# Approximate values from a learned model for possibly hypothetical materials

With ML-r2SCAN+rVV10 with HSE06 band edges, we obtain for S on O's site in Sr3Sb2O in Pbam (in the growth that favours it most) (remark: further charges may be stable) an energy of defect formation with the Fermi level at the gap centre of 0.8 eV.
With ML-r2SCAN+rVV10 with HSE06 band edges, we obtain for As-site C in GeSi2As3 in #12 (Δμ at the growth limit of lowest defect ΔH_f) (remark: further charges may be stable) an energy of defect formation with the Fermi level at the gap centre of 2.1 eV.
Calculations on Se-site F in Ba4AgInSe6 in #14 (Δμ at the growth limit of lowest defect ΔH_f) with ML-r2SCAN+rVV10 with HSE06 band edges (remark: further charges may be stable) yield an energy of defect formation with the Fermi level at the gap centre of 1.5 eV.
With ML-r2SCAN with HSE06 band edges, we obtain for Cd on Ag's site in BaAgSeF in P4/nmm (in the growth that favours it most) (remark: further charges may be stable) an energy of defect formation with the Fermi level at the gap centre of 0.6 eV.